## lithium triniobate (LiNb3O8) (#14), pair of Li_Nb and Nb_Li antisite defects, charge: 0
ML-r2SCAN meta-GGA results
E_f (close antisite pair): 1.4 eV

## SrOs2O8 (C2/m), (100) surface
ML-r2SCAN+rVV10 results
surface energy σ: 0.2 J m⁻²